monolayer MoSSe (S side down) on graphite by ML-r2SCAN+rVV10 => unrelaxed W_sep 0.33 J/m^2
tungsten-niobium metallic glass (56 at.% W and 44 at.% Nb) by ML-DFT-r2SCAN (remark: a learned potential made the glass) => density 13.89 g/cm3
amorphous tantalum-molybdenum-nitrogen (51 at.% Ta, 23 at.% Mo and 26 at.% N) by ML-DFT-r2SCAN (remark: a learned potential made the glass) => energy of formation ΔE_f -0.35 eV atom⁻¹
Nb2In2NiMo2C (10-10) in No. 164 by ML-DFT-PBEsol => WF 4.27 eV
Mg4TiZn2Pd in No. 67 by ML-DFT-r2SCAN => ΔE_f -0.23 eV atom⁻¹
Li4Ag2FeCl8 in No. 65 by ML-r2SCAN+rVV10 => ΔE_f -1.50 eV atom⁻¹
LaV(BaO3)2 in P-1 by ML-DFT-HSE06 => estimated band-gap energy 3.92 eV
BaLa2Al3Cu6 (110) in No. 65 by ML-DFT-r2SCAN => surface energy γ 0.95 J/m^2
amorphous titanium-silicon-selenium (33 at.% Ti, 36 at.% Si and 31 at.% Se) by ML-r2SCAN+rVV10 (remark: a learned potential made the glass) => Young's modulus of elasticity 79 GPa
TlGeBr3 in No. 63 by ML-rev-vdW-DF2 => estimated band-gap energy 1.48 eV
TaNb2V8W in No. 156 by ML-DFT-r2SCAN => estimated band-gap energy 0.00 eV
MgO2H2 (0001) covered by La2SiO5 (10-1) by ML-r2SCAN+rVV10 with HSE06 band edges => valence band lineup (La2SiO5 measured from MgO2H2) 0.20 eV
iron phosphate in No. 68 by ML-DFT-r2SCAN => static dielectric constant κ 10.5
2L-HfTeS4 by ML-r2SCAN+rVV10 (remark: this method failed a lab check) => W_sep 0.256 J/m^2
a-TaLaO4 deposited on ML MoTe2 by ML-r2SCAN with hybrid band edges (remark: a learned potential made the glass; this method failed a lab check) => ΔE_c (TaLaO4 minus MoTe2) 2.15 eV
TaBa on amorphous SiO2 by ML-DFT-r2SCAN (remark: a learned potential made the glass) => rigid work of separation 2.50 J/m^2
Ba2Pb4(OH)2S5 in Amm2 by ML-DFT-HSE06 => estimated band-gap energy 1.66 eV
Fm-3m Ar(110) on F-43m CdSe(110) by ML-r2SCAN+rVV10 (remark: this method failed a lab check) => ideal work of separation 0.12 J/m^2
BaNd2Fe2O7 in No. 136, Sn-on-Fe substitution (Sn(Fe)) by ML-DFT-HSE06 (remark: further charges may be stable; 4f levels left out) => trap level E_t − E_v (+/0) 3.20 eV
GaP/GaP0.4375As0.5625 heterostructure grown on In0.25Ga0.75As(001) by ML-HSE06 + SOC (remark: this method failed a lab check) => valence band lineup (GaP measured from GaAs0.5625P0.4375) -0.13 eV
Sr3Ti2VSnSb4 in No. 47 by ML-DFT-r2SCAN => estimated band-gap energy 0.00 eV
Sr6Ni5 (103) in No. 71 by ML-DFT-r2SCAN => WF 2.51 eV
Sc6Sn3O2 (001) in No. 139 by ML-DFT-r2SCAN => WF 3.57 eV
Si3B3O9N (10-11) in No. 155 by ML-DFT-r2SCAN => surface energy γ 1.18 J/m^2